GaSb/In0.1875Al0.8125As0.1875Sb0.8125 heterojunction, strained to InP (001) by ML-HSE06 + SOC (remark: this method failed a lab check) → electron barrier from the first layer into the second -0.05 eV